{"formula": "LiLaTe₂", "sg": "P2₁/c", "case": "(111̄) facet", "xc": "ML-DFT (r2SCAN)", "surface energy [J/m2]": 0.38}
{"formula": "I4/mmm Sr4As2O(001) on Pmn21 Ag3PS4(010)", "xc": "ML-r2SCAN+rVV10 with HSE06 band edges", "valence band offset of Sr₄As₂O with respect to Ag₃PS₄ [eV]": 1.10}
{"formula": "Ca4SnW2O12", "sg": "P212121", "xc": "ML-DFT (r2SCAN)", "ε(0)": 22.0}
{"formula": "FeTiMg₂N₂O₂", "sg": "P2/c", "xc": "ML-r2SCAN+U", "bulk modulus K [GPa]": 187}
{"formula": "ZrCd₃Se₄", "sg": "P4̄3m", "xc": "ML-r2SCAN+rVV10", "estimated energy band gap [eV]": 0.00}
{"formula": "1L WSSe (S side down)/TiTe₂ interface", "xc": "ML-r2SCAN+rVV10", "unrelaxed work of adhesion [J/m2]": 0.27}
{"formula": "TaGaCaO₅", "sg": "C2/c", "case": "(110) facet, from the bulk band edges", "xc": "ML-hybrid DFT (HSE06)", "ionization potential [eV]": 7.81}
{"formula": "Sr4BiNSe", "sg": "Cmcm", "case": "at 300 K", "xc": "ML-r2SCAN+rVV10", "κ_L (isotopically pure) [W/mK]": 1.67}
{"formula": "amorphous 87TiO₂–11.3Bi₂O₃–1.7La₂O₃ (mol%)", "xc": "ML-DFT (r2SCAN)", "remark": "a learned potential made the glass", "low-frequency dielectric constant": 32.6}
{"formula": "fcc Al(100) contact to orthorhombic AlInN₂(010) [wurtzite (10-10)], lattice match 2", "xc": "ML-r2SCAN+rVV10 with HSE06 band edges", "remark": "this method failed a lab check", "electron injection barrier [eV]": 0.42}
{"formula": "VCrSbPtS₈O₈", "sg": "P1̄", "case": "(010) facet", "xc": "ML-DFT (r2SCAN)", "surface energy [J/m2]": 0.12}
{"formula": "fcc rhodium metal", "case": "dilute Cu dopant", "xc": "ML-DFT (r2SCAN)", "E_sol relative to the pure solute element [eV]": 0.30}
{"formula": "AlRh₂Na", "sg": "Cm", "case": "(110) facet", "xc": "an ML model of the study of adsorption in HSE06 (starting from r2SCAN's structures)", "sulfur adsorption energy calculated with the HSE06 hybrid functional [eV]": -2.38}
{"formula": "AgScCo₂", "sg": "Fm3̄m", "case": "(110) facet", "xc": "ML-RPBE", "E_ads(O) from RPBE [eV]": -1.70}
{"formula": "copper gallium oxide", "sg": "R3̄m", "case": "migration of the Cu interstitial, ion charge: 1, path: the easiest", "xc": "ML-HSE06 on a learned potential's paths", "activation energy for migration [eV]": 0.11}
{"formula": "W(110) on BaF2(110) (fluorite structure)", "xc": "ML-r2SCAN+rVV10 with HSE06 band edges", "electron injection barrier [eV]": 2.89}
{"formula": "Sr₄SeO₃", "sg": "R3̄m", "xc": "ML-r2SCAN+rVV10", "hole mass [m_0]": 1.24}
{"formula": "BiFe₃B₄O₁₂", "sg": "P1̄", "xc": "ML-r2SCAN+U", "remark": "without LO-TO splitting", "highest phonon wavenumber at q = 0 (without LO–TO splitting) [1/cm]": 1308}
{"formula": "Ba2Ta2O7", "sg": "C2/m", "case": "(11-2) surface", "xc": "ML-DFT (r2SCAN)", "ionization potential [eV]": 6.17}
{"formula": "SnAcSe₃", "sg": "P2₁/c", "xc": "ML-r2SCAN+rVV10", "average electron effective mass [m_0]": 0.86}
{"formula": "In-doped Ru at 500 K", "xc": "ML-DFT (r2SCAN)", "grain-boundary segregation free energy ΔG_seg [eV]": -0.75}
{"formula": "calcium metaniobate", "sg": "C2/m", "case": "(101̄) facet", "xc": "ML-r2SCAN+U", "ionization potential [eV]": 7.12}
{"formula": "MgCaRb₂Sb₂", "sg": "P4̄m2", "xc": "ML-hybrid DFT (HSE06)", "estimated energy band gap [eV]": 1.88}
{"formula": "SiGePd2Rh", "sg": "P3221", "xc": "ML-DFT (PBEsol)", "bulk modulus K [GPa]": 183}
{"formula": "amorphous Sb63La37 oxide", "xc": "ML-hybrid DFT (HSE06)", "remark": "a learned potential made the glass", "estimated E_g including tail states [eV]": 4.07}
{"formula": "GaIn₂MnO₆", "sg": "P6̄m2", "xc": "ML-hybrid DFT (HSE06)", "estimated energy band gap [eV]": 2.18}
{"formula": "Sb(0001) on KBr(001) (rock salt structure)", "xc": "ML-r2SCAN+rVV10 with HSE06 band edges", "electron injection barrier [eV]": 3.12}
{"formula": "Si0.71875Ge0.21875Sn0.0625/Si0.125Ge0.875 on Ge(001)", "xc": "ML-HSE06 with spin–orbit coupling", "remark": "this method failed a lab check", "conduction band offset of Si₀.₁₂₅Ge₀.₈₇₅ with respect to Si₀.₇₁₈₇₅Ge₀.₂₁₈₇₅Sn₀.₀₆₂₅ [eV]": 0.47}
{"formula": "YSr₄CsAs₄", "sg": "P2₁/m", "xc": "ML-DFT (r2SCAN)", "optical dielectric constant calculated with r2SCAN": 6.22}
{"formula": "SnCoSc₃", "sg": "Fmmm", "xc": "ML-DFT (r2SCAN)", "Drude plasma energy ħΩ_p [eV]": 1.92}
{"formula": "Al₀.₃₇₅Ga₀.₆₂₅As₀.₈₇₅P₀.₁₂₅/AlAsP (P content 18.75%) heterojunction, coherently strained to (110)-oriented InP", "xc": "ML-HSE06 with spin–orbit coupling", "remark": "this method failed a lab check", "valence band offset of Al₀.₃₇₅Ga₀.₆₂₅As₀.₈₇₅P₀.₁₂₅ with respect to AlAs₀.₈₁₂₅P₀.₁₈₇₅ [eV]": 0.37}
{"formula": "Pb₅Cd₂Se₆S", "sg": "Cc", "case": "(101) facet", "xc": "ML-r2SCAN+rVV10", "surface energy [J/m2]": 0.41}